Approximate values from a learned model for known or invented materials.

Calculations on Bi2GeMnPd (C2/m, no. 12) with ML-DFT (r2SCAN) yield a free-carrier plasma frequency of 3.7 eV.
With ML-r2SCAN+rVV10, we obtain for AuTa2S6 (C2/m) a free-carrier plasma frequency of 2.1 eV.
With ML-DFT (r2SCAN), we obtain for NbNi9Sn2 (P4/mmm, no. 123) a free-carrier plasma frequency of 2.0 eV.
Calculations on ordered In0.75Al0.25Zn3 (P4/mmm, no. 123) with ML-DFT (r2SCAN) yield a free-carrier plasma frequency of 9.1 eV.
Calculations on HfIr2Lu (P4/mmm, no. 123) with ML-DFT (r2SCAN) yield a r2SCAN plasma frequency of 5.5 eV.
Calculations on Al4Au18Cu3In2 (P1, no. 1) with ML-DFT (r2SCAN) yield a free-carrier plasma frequency of 5.2 eV.
Calculations on CaSi2Sm (Pmmn, no. 59) with ML-DFT (r2SCAN) yield a r2SCAN plasma frequency of 2.7 eV.
With ML-DFT (r2SCAN), we obtain for Ni3Pt3Sn2 (Pmmm, no. 47) a free-carrier plasma frequency of 2.1 eV.
With ML-DFT (r2SCAN), we obtain for Ba3N2Si2 (P2_1/m, no. 11) a free-carrier plasma frequency of 2.0 eV.
Calculations on IrMg6Zn5 (Cmmm, no. 65) with ML-DFT (r2SCAN) yield a free-carrier plasma frequency of 5.8 eV.
Calculations on Ge3NiV12 (Pm-3m, no. 221) with ML-DFT (r2SCAN) yield a free-carrier plasma frequency of 2.4 eV.
With ML-r2SCAN+U+rVV10, we obtain for Ag2Cl6Ni (Pnnm, no. 58) a free-carrier plasma frequency of 1.1 eV.
Calculations on Ag3Mo2Rh3 (Pm, no. 6) with ML-DFT (r2SCAN) yield a free-carrier plasma frequency of 3.8 eV.
With ML-DFT (r2SCAN), we obtain for Ce2Co3Hf24Y9Zn6 (Pm, no. 6) a free-carrier plasma frequency of 1.6 eV.
Calculations on Cu2IrPd2ScTi (R3m, no. 160) with ML-DFT (r2SCAN) yield a free-carrier plasma frequency of 3.2 eV.
Calculations on Y6PtPd2 (Immm) with ML-DFT (r2SCAN) yield a free-carrier plasma frequency of 1.6 eV.
With ML-DFT (r2SCAN), we obtain for Ag2Ga2In (P6_3/mmc, no. 194) a free-carrier plasma frequency of 6.9 eV.
With ML-DFT (r2SCAN), we obtain for Co3Sc2Zn (P-3m1, no. 164) a free-carrier plasma frequency of 3.1 eV.
Calculations on Nb6RuZn5 (Immm, no. 71) with ML-DFT (r2SCAN) yield a free-carrier plasma frequency of 2.8 eV.
With ML-DFT (r2SCAN), we obtain for NiPd2Pt5 (I4/mmm, no. 139) a free-carrier plasma frequency of 5.6 eV.
With ML-DFT (r2SCAN), we obtain for Au7Ca3Ge2Sn2 (Imm2, no. 44) a free-carrier plasma frequency of 3.9 eV.
With ML-DFT (r2SCAN), we obtain for CoIrTi2Y (I4mm, no. 107) a free-carrier plasma frequency of 3.2 eV.
With ML-r2SCAN, from the Fermi surface, we obtain for CaV4In4N6 (R-3m) a mean plasma frequency of 3.4 eV.
With ML-DFT (r2SCAN), we obtain for Sc15Ga3Ni14Ir4 (R3m) a free-carrier plasma frequency of 2.3 eV.
With ML-DFT (r2SCAN), we obtain for AuCo4Si3Sr2 (I4/mmm, no. 139) a free-carrier plasma frequency of 2.8 eV.
With ML-DFT (r2SCAN), we obtain for NdAl2C2 (P-6m2) a r2SCAN plasma frequency of 4.4 eV.
With ML-DFT (r2SCAN), we obtain for CdPRh2 (Pnma, no. 62) a free-carrier plasma frequency of 3.2 eV.
Calculations on VFeNiSi (F-43m) with ML-DFT (r2SCAN) yield a free-carrier plasma frequency of 2.7 eV.
Calculations on Ag4AlSn3Sr2 (P-4m2, no. 115) with ML-DFT (r2SCAN) yield a free-carrier plasma frequency of 5.0 eV.
With ML-DFT (r2SCAN), we obtain for Sc4PdZn3 (P4/mmm) a free-carrier plasma frequency of 4.2 eV.
Calculations on AsGaN2Ni4 (P-6m2, no. 187) with ML-DFT (r2SCAN) yield a free-carrier plasma frequency of 4.1 eV.
With ML-r2SCAN+rVV10, we obtain for Ag2MgSe6Ti2 (P-6m2, no. 187) a free-carrier plasma frequency of 0.5 eV.